Sr3Zn9Al2 (space group Immm, no. 71) by ML-DFT (r2SCAN) => formation energy from the elements -0.21 eV atom⁻¹
Ta2W3Mo (space group Cmmm, no. 65) by ML-DFT (r2SCAN) => formation energy from the elements -0.10 eV atom⁻¹
Cs4K6Mg5Np10Te12Se18 (space group P-1, no. 2) by ML-r²SCAN+rVV10 => formation energy from the elements -1.48 eV atom⁻¹
ZnBaSe2 (space group R3m, no. 160) by ML-r²SCAN+rVV10 => formation energy from the elements -1.50 eV atom⁻¹
NaZn2ScHf2S8 (space group P2221, no. 17) by ML-r²SCAN+rVV10 => formation energy from the elements -1.59 eV atom⁻¹
YRu2Zn2B (space group P4/mmm, no. 123) by ML-DFT (PBEsol) => formation energy from the elements -0.39 eV atom⁻¹
Ge3Se5 (space group Pmmn, no. 59) by ML-DFT (r2SCAN) => formation energy from the elements -0.19 eV atom⁻¹
Ta3V3Co3B5 (space group Amm2, no. 38) by ML-DFT (r2SCAN) => formation energy from the elements -0.62 eV atom⁻¹